# Approximate values from a learned model for real and hypothetical materials

ML-r2SCAN+rVV10 shifted to the HSE06 gap gives GeTeAu3SBr3 in C2/m a refractive index at 589 nm (along c) of 3.07. ML-r2SCAN predicts that BaZr2Fe5Ir2 in R-3m has a least unscreened plasma energy over polarisations of 2.25 eV. ML-r2SCAN+rVV10 gives VS in P4/nmm a vibrational free energy (600 K) of -91 meV/atom. ML-r2SCAN+SOC predicts that Rb3PaGe2Te6 in C2/m has a conduction spin splitting coefficient α of 0.0000 eV Å.